Machine-learning estimates, not calculations

hexagonal ScB₂(0001) covered by cubic CoSi(111) / ML-r2SCAN+rVV10 / work of separation per unit area 4.7 J m⁻²